Bi2TeSe6 [C2/m] | ML-r2SCAN and r2SCAN+rVV10 | εs: 61
FrSmGeS4 [P2_12_12_1, no. 19] | ML-r2SCAN and r2SCAN+rVV10 | εs: 10